InAlWO6 in P-31c by ML-r2SCAN meta-GGA (remark: without LO-TO splitting) => highest zone-center phonon frequency 840 cm-1
Cu4NiSi2Te7 in P1 by ML-r2SCAN meta-GGA (remark: without LO-TO splitting) => highest zone-center phonon frequency 358 cm-1
NaFe3V3O12 in P1 by ML-r²SCAN+U (remark: without LO-TO splitting) => highest zone-center phonon frequency 932 cm-1
Fr2S2 in P-62m by ML-r²SCAN+rVV10 (remark: without LO-TO splitting) => highest zone-center phonon frequency 498 cm-1
Fr2RbSb in F-43m by ML-r²SCAN+rVV10 (remark: without LO-TO splitting) => highest zone-center phonon frequency 105 cm-1
LaTiO2N in I212121 by ML-r2SCAN meta-GGA (remark: without LO-TO splitting) => highest zone-center phonon frequency 836 cm-1
Li4Mn3Cu3Sb2O16 in P1 by ML-r²SCAN+U (remark: without LO-TO splitting) => highest zone-center phonon frequency 727 cm-1
AgInSnS4 in Imma by ML-r²SCAN+rVV10 (remark: without LO-TO splitting) => highest zone-center phonon frequency 352 cm-1